formula; space group; theory; predicted band gap [eV]
Lu3Hf3Cu3Te2As2Se13; C2/c; ML-HSE06; 1.09